A fitted model's guesses for real and hypothetical materials.

## non-crystalline Si0.56Zr0.26Pb0.18O1.32N0.33
ML-DFT-r2SCAN results
remark: a learned potential made the glass
static dielectric constant ε0: 11.8